Surrogate-model predictions

Q: What does ML-r²SCAN+rVV10 give for P-6m2 LiPd(10-10) on R-3m RbNdS2(10-11) (remark: this method failed a lab check: work of separation)?
A: The work of separation W_sep is 0.91 J/m².

Task: estimate the ML-r²SCAN+rVV10 result for Ce(111) on a β-YF3-structured YF3(001) substrate (remark: this method failed a lab check: a work of adhesion's change between two substrates).
Answer: work of separation W_sep 1.2 J/m²

Q: What does ML-r²SCAN+rVV10 give for a cubic Ba2MgWO6(111)/monoclinic YTaO4(001) junction?
A: The work of separation W_sep is 1.28 J/m².

Task: estimate the ML-r²SCAN+rVV10 result for Mo(110) on a SnO2-terminated cubic perovskite-structured BaSnO3(001) substrate (remark: this method failed a lab check: a work of adhesion's change between two substrates).
Answer: work of separation W_sep 2.49 J/m²

Q: What does ML-r²SCAN+rVV10 give for an orthorhombic TiGe2(010)/trigonal Ba5Ta4O15(0001) junction (remark: this method failed a lab check: work of separation)?
A: The work of separation W_sep is 0.41 J/m².

Task: estimate the ML-r²SCAN+rVV10 result for a cubic HoHg(100)/cubic LiF(100) junction (remark: this method failed a lab check: work of separation).
Answer: work of separation W_sep 0.59 J/m²

Q: What does ML-r²SCAN+rVV10 give for a cubic K(100)/rhombohedral CaGa2As2(10-14) junction (remark: this method failed a lab check: work of separation)?
A: The work of separation W_sep is 0.59 J/m².

Task: estimate the ML-r²SCAN+rVV10 result for Ce(111) on a V-terminated A15-structured V3Si(111) substrate (remark: this method has passed no lab check, and failed one on pairs that react).
Answer: work of separation W_sep 3.19 J/m²

Task: estimate the ML-r²SCAN+rVV10 result for a hexagonal Zr(0001)/cubic NaI(100) junction (remark: this method failed a lab check: work of separation).
Answer: work of separation W_sep 0.62 J/m²

Q: What does ML-r²SCAN+rVV10 give for Al3Sc(111) on a MnP-structured PtSi(011) substrate (remark: this method has passed no lab check, and failed one on pairs that react)?
A: The work of separation W_sep is 2.53 J/m².

Task: estimate the ML-r²SCAN+rVV10 result for Mg(0001) on a cubic perovskite-structured KMgF3(110) substrate (remark: this method failed a lab check: a work of adhesion's change between two substrates).
Answer: work of separation W_sep 0.53 J/m²

Task: estimate the ML-r²SCAN+rVV10 result for Pm-3m ZrRu(100) on I4/mcm Co2B(101).
Answer: work of separation W_sep 4.99 J/m²

Task: estimate the ML-r²SCAN+rVV10 result for a TaN(10-11) (P-62m)/orthorhombic SrCO3(101) junction (remark: this method failed a lab check: work of separation).
Answer: work of separation W_sep 1.42 J/m²

Q: What does ML-r²SCAN+rVV10 give for a tetragonal Ta4N5(100)/hexagonal SrPd5(10-10) junction?
A: The work of separation W_sep is 2.95 J/m².

Q: What does ML-r²SCAN+rVV10 give for a hexagonal InGaO3(0001)/orthorhombic AlO2H(100) junction?
A: The work of separation W_sep is 0.66 J/m².

Task: estimate the ML-r²SCAN+rVV10 result for a trigonal Ag2BaS2(0001)/tetragonal CuPN2(100) junction.
Answer: work of separation W_sep 1.38 J/m²